a-AlHfSiOx (Al:Hf:Si = 50:32:18) by ML-r²SCAN+rVV10 (remark: a learned potential made the glass) => ρ 5.33 g/cm3
amorphous Hf32Ga21Se47 by ML-r²SCAN+rVV10 (remark: a learned potential made the glass) => ρ 8.32 g/cm3
amorphous Al49La31B17P3 oxide by ML-r²SCAN+rVV10 (remark: a learned potential made the glass) => ρ 4.22 g/cm3
amorphous As30Ge18Se32S20 by ML-r²SCAN+rVV10 (remark: a learned potential made the glass) => ρ 3.96 g/cm3
amorphous Ge24Sn16Si9Te51 by ML-r²SCAN+rVV10 (remark: a learned potential made the glass) => ρ 5.42 g/cm3
a-AlScHfSiOx (Al:Sc:Hf:Si = 64:18:15:3) by ML-r²SCAN+rVV10 (remark: a learned potential made the glass) => ρ 4.45 g/cm3
a-Na–As–S (26 at.% Na, 12 at.% As and 62 at.% S) by ML-r²SCAN+rVV10 (remark: a learned potential made the glass) => ρ 2.86 g/cm3
amorphous Mg34Ge34B22P10 oxide by ML-r²SCAN+rVV10 (remark: a learned potential made the glass) => ρ 3.35 g/cm3
a-TiSrOx (Ti:Sr = 73:27) by ML-r²SCAN+rVV10 (remark: a learned potential made the glass) => ρ 4.08 g/cm3
amorphous Fe64B15Ni12W9 by ML-r²SCAN (remark: a learned potential made the glass) => ρ 9.09 g/cm3
a-HfBTaOx (Hf:B:Ta = 66:21:13) by ML-r²SCAN+rVV10 (remark: a learned potential made the glass) => ρ 8.03 g/cm3
amorphous germanium zinc oxide (Zn/(Ge+Zn) = 0.24) by ML-r²SCAN+rVV10 (remark: a learned potential made the glass) => ρ 4.26 g/cm3
a-InSnZnGaOx (In:Sn:Zn:Ga = 58:28:12:2) by ML-r²SCAN+rVV10 (remark: a learned potential made the glass) => ρ 6.68 g/cm3
a-Zn–As–Te–S (37 at.% Zn, 16 at.% As, 25 at.% Te and 22 at.% S) by ML-r²SCAN+rVV10 (remark: a learned potential made the glass) => ρ 4.73 g/cm3
Co–Al–Si metallic glass (88 at.% Co, 9 at.% Al and 3 at.% Si) by ML-r²SCAN (remark: a learned potential made the glass) => ρ 8.19 g/cm3
amorphous Se73La27 oxide by ML-r²SCAN+rVV10 (remark: a learned potential made the glass) => ρ 4.65 g/cm3